Calculated results with some random noise added

crystal, symmetry, system, theory, remark, result
"crystalline InGaZnO4, with Ga and Zn ordered in rows", -, W on In's site next to interstitial H, approximate HSE06, -, transition level above valence band (+3/+2) 2.52 eV
wurtzite AlN, -, complex of Hf replacing an Al atom and substitutional O on the N sublattice, approximate HSE06, -, E(0/-1) − E_VBM 4.93 eV
4H-SiC, P63mc, phosphorus at the carbon position complexed with vanadium at the silicon position, approximate HSE06, -, E(+/2+) - E_VBM 1.11 eV
zinc-blende GaAs, F-43m, N_As-S_As complex, approximate HSE06, the host may rearrange around N_As–S_As(-1), "+1/-1 level, VBM-referenced 1.4 eV"
polar orthorhombic HfO2, -, vacant oxygen site beside a vacant hafnium site, approximate HSE06, v_Hf–v_O(-4) may not be converged; v_Hf–v_O(-6) may not be converged, E(-4/-6) − E_VBM 5.66 eV
"zircon, ZrSiO4", -, substitutional La on the Zr sublattice next to N in place of one O atom, approximate HSE06, -, ε(0/-1) above the valence band maximum 2.44 eV
Si2N2O, -, "Fe interstitial [+2], orthorhombic, unpaired electrons: 4", approximate r2SCAN, -, diffusion barrier (along [0 0 1]) 0.46 eV
LiTaO3, R3c, "interstitially diffusing Ga, q = +3, rhombohedral", approximate HSE06, -, migration enthalpy (within the (0 0 1) plane) 3.28 eV
diamond cubic Si, Fd-3m, As at a site normally held by Si in the first coordination shell of one Cl atom in an interstitial position, approximate HSE06, -, binding energy (positive if they attract) (As_Si(+1) + Cl_i(+1) → As_Si–Cl_i(+2)) -0.34 eV
zinc-blende ZnS, F-43m, nearest-neighbour configuration of one Al atom in place of a host Zn atom and substitutional Ag on the Zn site, approximate HSE06, -, ε(+1/0) above the valence band maximum 0.06 eV
β-Ga2O3, -, one S atom in place of a host O atom with the Mg-on-Ga substitution as its nearest neighbour, approximate HSE06, -, binding energy (positive if they attract) (Fermi level at the conduction band's bottom) 0.14 eV
germanium, -, "-2 state of As on Ge moving with a neighbouring V_Ge, unpaired electrons: 1", approximate r2SCAN, "At the lowest form or the saddle a carrier is only weakly bound, and spreads over much of the supercell; The program warned of excitonic_instability at the lowest form or on the highest hop, so an electronic state may not be the lowest", migration enthalpy (in all three dimensions) 0.97 eV